Machine-learning estimates, not calculations

a film of cubic LuIr2(100) on cubic Pd3Sn(110) was studied in ML-predicted r²SCAN+rVV10, where its interfacial work of separation equals 3.71 J/m².
a film of tetragonal BaNb4O6(001) on orthorhombic Ir2Si(010) was studied in ML-predicted r²SCAN+rVV10, where its interfacial work of separation equals 1.83 J/m².
Within ML-predicted r²SCAN+rVV10, Cmcm VB(010) on Fm-3m Rb2Te(110) (remark: this method failed a lab check: work of separation) is found to have an interfacial work of separation of 0.94 J/m².
Pm-3m HoRh(111) on Pm-3m YPd3(111) was studied in ML-predicted r²SCAN+rVV10, where its interfacial work of separation equals 3.09 J/m².
a film of trigonal ZrS2(0001) on cubic BaS(100) was studied in ML-predicted r²SCAN+rVV10, where its interfacial work of separation equals 0.38 J/m².
a film of monoclinic TiO(20-1) on tetragonal In(001) was studied in ML-predicted r²SCAN+rVV10, where its interfacial work of separation equals 1.52 J/m².
Within ML-predicted r²SCAN+rVV10, a film of hexagonal Ni3N(0001) on hexagonal PtSn(10-11) is found to have an interfacial work of separation of 3.22 J/m².
a film of cubic Ir(110) on cubic RuSi(110) was studied in ML-predicted r²SCAN+rVV10 (remark: this method failed a lab check: work of separation), where its interfacial work of separation equals 5 J/m².